Estimates for ideal, clean interfaces

estimated r²SCAN+rVV10 predicts that P4/mbm YB4(001) on Im-3m Nb(100) has an ideal work of separation (W_sep) of 5.03 J m-2. estimated r²SCAN+rVV10 predicts that a LuS(100) [Fm-3m]/PtGe(001) [Pnma] junction has an ideal work of separation (W_sep) of 1.96 J m-2.